Estimates for ideal, clean interfaces

| Crystal | Theory | Remark | Work of separation [J/m²] |
|---|---|---|---|
| Pm-3m LuPd(110) on Fm-3m TiN(100) | ML-r2SCAN+rVV10 | - | 1.81 |
| Pbcn FeAl3Si2(001) on P6/mmm NbAu2(11-20) | ML-r2SCAN+rVV10 | - | 3.35 |
| F-43m BP(100) on F-43m ScNiBi(110) | ML-r2SCAN+rVV10 | - | 2.31 |
| P-3m1 Ta2C(0001) on P42/mnm RuO2(101) | ML-r2SCAN+rVV10 | - | 5.22 |
| RbTbSe2(10-11) with an As(0001) overlayer | ML-r2SCAN+rVV10 | this method failed a lab check: work of separation | 0.24 |
| Cr2AlC(10-10) with a Na(100) overlayer | ML-r2SCAN+rVV10 | - | 1.01 |
| Fm-3m HfN(100) on Cmcm YGe(111) | ML-r2SCAN+rVV10 | - | 1.5 |
| TaGe2(10-10) with a β-W(100) overlayer | ML-r2SCAN+rVV10 | - | 4.76 |
| OsP2(010) with a hexagonal Co(10-10) overlayer | ML-r2SCAN+rVV10 | this method failed a lab check: work of separation | 3.37 |
| 1T'-MoTe2(001) with a MoSi2(101) overlayer | ML-r2SCAN+rVV10 | - | 0.79 |
| Zr(0001) with a Pd4S(100) overlayer | ML-r2SCAN+rVV10 | - | 4.72 |
| MoSi-ended Mo3Si(001)–Ru(0001) interface | ML-r2SCAN+rVV10 | this method has passed no lab check, and failed one on pairs that react | 4.91 |
| Pd(110) with a CoGe(001) overlayer | ML-r2SCAN+rVV10 | - | 3.98 |
| Pm-3m RuAl(110) on P-6m2 WC(10-10) | ML-r2SCAN+rVV10 | - | 5.1 |
| Re-ended ReB2(0001)–Ca(111) interface | ML-r2SCAN+rVV10 | this method has passed no lab check, and failed one on pairs that react | 2.42 |
| ZnGa2O4(111) with a ferroelectric orthorhombic HfO2(210) overlayer | ML-r2SCAN+rVV10 | - | 2.31 |
| I4/mcm Hf2Si(101) on P4/mmm TaRu(101) | ML-r2SCAN+rVV10 | - | 4.13 |
| C2/m TiO(001) on P3221 SiO2(10-10) | ML-r2SCAN+rVV10 | this method failed a lab check: work of separation | 3.07 |
| Fm-3m YP(100) on Cmcm ZrSi(010) | ML-r2SCAN+rVV10 | - | 1.2 |
| CuAlS2(110) with a CoSi2(110) overlayer | ML-r2SCAN+rVV10 | this method failed a lab check: work of separation | 1.52 |
| CuInO2(01-12) with an AgInSe2(103) overlayer | ML-r2SCAN+rVV10 | - | 0.87 |
| Ba2SnO4(001) with an YCuO2(11-20) overlayer | ML-r2SCAN+rVV10 | - | 1.28 |
| La2SiO5(−101)–Ca(001) interface | ML-r2SCAN+rVV10 | this method failed a lab check: a work of adhesion's change between two substrates | 0.91 |
| Pnma Ni2Ge(001) on Fm-3m KF(100) | ML-r2SCAN+rVV10 | this method failed a lab check: work of separation | 0.62 |
| P-6m2 LiPd(0001) on P63/mmc K3Sb(0001) | ML-r2SCAN+rVV10 | this method failed a lab check: work of separation | 0.84 |
| Ce(001) on TiO2(001) (anatase structure) | ML-r2SCAN+rVV10 | this method failed a lab check: a work of adhesion's change between two substrates | 2.55 |
| La10Si8O3(10-10) with a Na(110) overlayer | ML-r2SCAN+rVV10 | - | 0.88 |
| SiC(100) [F-43m] with an InTe(100) overlayer | ML-r2SCAN+rVV10 | this method failed a lab check: work of separation | 2.72 |
| LaAsTe(100) with a Ta4AlC3(0001) overlayer | ML-r2SCAN+rVV10 | this method failed a lab check: work of separation | 2.26 |
| PbI2(0001) with a NbC(100) overlayer | ML-r2SCAN+rVV10 | this method failed a lab check: work of separation | 0.42 |
| NiGe(011)–Co(0001) interface | ML-r2SCAN+rVV10 | this method has passed no lab check, and failed one on pairs that react | 2.96 |
| Na(111) with a NiSi2(111) overlayer | ML-r2SCAN+rVV10 | - | 1.39 |